Machine-learning estimates, not calculations

| Compound | Functional | Remark | Work of separation [J m⁻²] |
|---|---|---|---|
| hexagonal BaAg$_{5}$ (10$\bar{1}$0) grown on rock-salt indium monotelluride (100) | surrogate r2SCAN+rVV10 | - | 1.2 |
| cubic scandium arsenide (100) grown on cubic Laves phase HfMo$_{2}$ (110) | surrogate r2SCAN+rVV10 | - | 2.6 |
| B2 TiRe (110) grown on orthorhombic Te$_{2}$SO$_{7}$ (010) | surrogate r2SCAN+rVV10 | this method failed a lab check: work of separation | 0.9 |
| P63/mmc Ti2GaN(0001) on Pm-3m YbPd(111) | surrogate r2SCAN+rVV10 | - | 3.5 |
| fcc copper (110) grown on orthorhombic barium zinc fluoride (010) | surrogate r2SCAN+rVV10 | this method failed a lab check: work of separation | 0.5 |
| pyrochlore bismuth ruthenate (110) grown on cubic LaPd$_{3}$ (110) | surrogate r2SCAN+rVV10 | - | 2.4 |
| CrB-type nickel monoboride (010) grown on orthorhombic osmium diphosphide (101) | surrogate r2SCAN+rVV10 | this method failed a lab check: work of separation | 2.7 |
| I4/mmm HfH2(112) on Fm-3m NbC(100) | surrogate r2SCAN+rVV10 | - | 2.9 |
| hexagonal lanthanum (0001) grown on hexagonal Zr$_{5}$Ge$_{3}$ (10$\bar{1}$0) | surrogate r2SCAN+rVV10 | - | 2.6 |
| hexagonal tantalum disilicide (0001) grown on rock-salt potassium hydride (100) | surrogate r2SCAN+rVV10 | this method failed a lab check: work of separation | 1.3 |
| tetragonal trinickel phosphide (100) grown on monoclinic titanium monoxide (20$\bar{1}$) | surrogate r2SCAN+rVV10 | - | 2.9 |
| L12 VRh$_{3}$ (100) grown on cubic cobalt disilicide (111) | surrogate r2SCAN+rVV10 | - | 4.4 |
| cubic LaMg$_{2}$ (111) grown on hexagonal titanium diboride (10$\bar{1}$2) | surrogate r2SCAN+rVV10 | - | 3.1 |
| cadmium (0001) on top of Al-ended Ta$_{2}$AlC (0001) (211 MAX type) | surrogate r2SCAN+rVV10 | this method has passed no lab check, and failed one on pairs that react | 1.8 |
| P4/mbm YB4(100) on R-3c Al2O3(0001) | surrogate r2SCAN+rVV10 | this method failed a lab check: work of separation | 2.5 |
| tetragonal dicobalt boride (110) grown on orthorhombic bismuth trifluoride (010) | surrogate r2SCAN+rVV10 | this method failed a lab check: work of separation | 1.3 |